Machine-learning estimates, not calculations

P63/mmc PdTe(10-10)/I41/amd ThCl4(101) stack by surrogate r2SCAN+rVV10 (remark: this method failed a lab check: work of separation) -> work of separation per unit area 0.26 J m-2
SrVO3(110)–Cr(110) interface by surrogate r2SCAN+rVV10 (remark: this method has passed no lab check, and failed one on pairs that react) -> interface separation energy 2.36 J m-2